orthorhombic Cl1 H7 Mg4 (No. 31) / ML-r2SCAN shifted to the HSE06 gap / long-wavelength limit of the optical refractive index n_∞: 1.77
Mg6SnTeSe7 (Pca21) / ML-r2SCAN + spin-orbit coupling / conduction-band spin-splitting constant α: 0.0931 eV Å
orthorhombic Al2 Au4 Y1 (No. 65) / ML-DFT (r2SCAN) / visible light transmittance of a 10 nm film: 33.9 %
monoclinic Al1 Ba1 F5 (No. 12) / ML-r2SCAN+U / predicted a_V (lowest direct gap): -6.52 eV
NaCaMg2IrF10 (P-31c) / ML-DFT (r2SCAN) / energy separation ΔE to the next valence band: 0.000 eV
RaY6SiS12 (P-1) / ML-DFT (r2SCAN) / Ranganathan–Ostoja-Starzewski anisotropy index: 0.56
rhombohedral Mo6 Nb1 Tc1 (No. 146) / ML-DFT (r2SCAN) / formation energy E_f calculated with spin–orbit coupling (SOC): -0.02 eV/atom
triclinic In17 N3 O21 (No. 1) / ML-r2SCAN shifted to the HSE06 gap / long-wavelength limit of the optical refractive index n_∞: 2.07
monoclinic Cd2 Rb2 Sr1 Te4 (No. 12) / ML-hybrid DFT (HSE06) / predicted smallest direct gap: 2.10 eV
Ca-terminated CaZrO₃(010) covered by TiN(001) / ML-r2SCAN+rVV10 (remark: this method failed a lab check) / θ_c: 111 °
hexagonal Cu4 In2 Pd1 Sc1 (No. 187) / ML-DFT (r2SCAN) / electrical resistivity times electron MFP: 11.6 ×10⁻¹⁶ Ω m²
orthorhombic Ni4 Sc3 Zr4 (No. 71) / ML-DFT (r2SCAN) / width of the hyperbolic region: 0.000 eV
orthorhombic Ca1 Ga1 Pt1 Sr1 (No. 38) / ML-DFT (r2SCAN) / C12: 35 GPa
orthorhombic Ca1 Ir2 Sc2 Si3 Zn2 (No. 43) / ML-DFT (r2SCAN) / largest principal plasma frequency: 2.90 eV
fluorite CaF₂(110) on top of rhombohedral RbLaO₂(0001), fit 3 / ML-r2SCAN+rVV10 with HSE06 band edges / CBO (CaF₂ relative to RbLaO₂): -1.61 eV
orthorhombic Ca1 Si1 Ti6 (No. 38) / ML-DFT (r2SCAN) / visible light transmittance of a 10 nm film: 22.2 %